Surrogate-model predictions

formula; space group; case; method; migration enthalpy [eV]
GaP; F-43m; C(P) diffusing via V(P) carrying total charge -2, zinc-blende; estimated r2SCAN; 2.79